Learned estimates of DFT results for real and hypothetical materials.

Compound; Symmetry; Method; Enthalpy of formation [eV per atom]
La5Zn2Ga5; C2/m; ML-DFT (r2SCAN); -0.6
orthorhombic Ni₅Pt₆Zn; Cmmm; ML-DFT (r2SCAN); -0.2